Surrogate-model predictions

When a cubic V<sub>3</sub>Si(110)/CsCl-type NdHg(111) junction is calculated with surrogate r²SCAN+rVV10, the work of interfacial separation is 3.17 J m⁻².
We ran surrogate r²SCAN+rVV10 on a monoclinic NbTe<sub>2</sub>(20-1)/cubic YB<sub>6</sub>(111) junction and found that its work of interfacial separation is 0.58 J m⁻².
We ran surrogate r²SCAN+rVV10 on a delafossite CuCrO<sub>2</sub>(1-102)/cubic BaF<sub>2</sub>(110) junction and found that its work of interfacial separation is 0.83 J m⁻².
We ran surrogate r²SCAN+rVV10 on an orthorhombic ScGe(010)/cubic Cu<sub>3</sub>NbSe<sub>4</sub>(110) junction (remark: this method failed a lab check: work of separation) and found that its work of interfacial separation is 1.04 J m⁻².
When a cubic TaN(100)/trigonal IrGe<sub>4</sub>(0001) junction is calculated with surrogate r²SCAN+rVV10, the work of interfacial separation is 2.1 J m⁻².
We ran surrogate r²SCAN+rVV10 on a tetragonal HfSiS(001)/cubic Laves phase YNi<sub>2</sub>(111) junction and found that its work of interfacial separation is 2.04 J m⁻².
When a C15 LuIr<sub>2</sub>(100)/cubic LaNi<sub>2</sub>(100) junction is calculated with surrogate r²SCAN+rVV10, the work of interfacial separation is 4.53 J m⁻².
When a hexagonal WC(10-10)/hexagonal perovskite Ba<sub>5</sub>Ta<sub>4</sub>O<sub>15</sub>(0001) junction is calculated with surrogate r²SCAN+rVV10 (remark: this method failed a lab check: work of separation), the work of interfacial separation is 0.63 J m⁻².
We ran surrogate r²SCAN+rVV10 on Fm-3m LaH2(111) on P63/mmc AuSn(10-11) and found that its work of interfacial separation is 1.83 J m⁻².
When P63/mcm Zr5Si3(10-10) on R-3m NaScO2(0001) is calculated with surrogate r²SCAN+rVV10 (remark: this method failed a lab check: work of separation), the work of interfacial separation is 0.66 J m⁻².
We ran surrogate r²SCAN+rVV10 on P213 FeSi(110) on P42/nmc HfO2(100) and found that its work of interfacial separation is 1.57 J m⁻².
We ran surrogate r²SCAN+rVV10 on an orthorhombic ScGe<sub>2</sub>(010)/tetragonal BiOCl(001) junction (remark: this method failed a lab check: work of separation) and found that its work of interfacial separation is 1.08 J m⁻².
When a cubic RuAl(100)/cubic GeTe(111) junction is calculated with surrogate r²SCAN+rVV10 (remark: this method failed a lab check: work of separation), the work of interfacial separation is 3.96 J m⁻².
When an A15 Nb<sub>3</sub>Te(100)/cubic Cs<sub>2</sub>TeBr<sub>6</sub>(100) junction is calculated with surrogate r²SCAN+rVV10 (remark: this method failed a lab check: work of separation), the work of interfacial separation is 0.55 J m⁻².
When an orthorhombic NiSi(001)/monoclinic Ni<sub>5</sub>Ge<sub>3</sub>(110) junction is calculated with surrogate r²SCAN+rVV10, the work of interfacial separation is 3.55 J m⁻².
We ran surrogate r²SCAN+rVV10 on a hexagonal ScB<sub>2</sub>(11-20)/rhombohedral NaLuS<sub>2</sub>(10-14) junction (remark: this method failed a lab check: work of separation) and found that its work of interfacial separation is 1.17 J m⁻².
When a monoclinic Pd<sub>5</sub>B<sub>2</sub>(201)/orthorhombic GeSe(100) junction is calculated with surrogate r²SCAN+rVV10 (remark: this method failed a lab check: work of separation), the work of interfacial separation is 1.51 J m⁻².
We ran surrogate r²SCAN+rVV10 on Pm-3m MgPd(110) on I4/m Ti5Se4(110) and found that its work of interfacial separation is 1.25 J m⁻².
We ran surrogate r²SCAN+rVV10 on a hexagonal Nd(0001)/orthorhombic IrSi(101) junction and found that its work of interfacial separation is 3.37 J m⁻².
When Ag(111) on BeAl2O4(101) (olivine structure) is calculated with surrogate r²SCAN+rVV10 (remark: this method failed a lab check: a work of adhesion's change between two substrates), the work of separation (WoS) is 0.81 J m⁻².
We ran surrogate r²SCAN+rVV10 on a fcc Rh(111)/B<sub>27</sub>-TiB(101) junction and found that its work of interfacial separation is 5.59 J m⁻².
We ran surrogate r²SCAN+rVV10 on an orthorhombic SrSnO<sub>3</sub>(001)/B1 NaI(110) junction and found that its work of interfacial separation is 0.57 J m⁻².
When P42/mnm V8N(100) on Pm-3m BaNbO3(100) is calculated with surrogate r²SCAN+rVV10, the work of interfacial separation is 3.26 J m⁻².
We ran surrogate r²SCAN+rVV10 on a L21 Co<sub>2</sub>FeAl(100)/hexagonal WSe<sub>2</sub>(0001) junction (remark: this method failed a lab check: work of separation) and found that its work of interfacial separation is 1.58 J m⁻².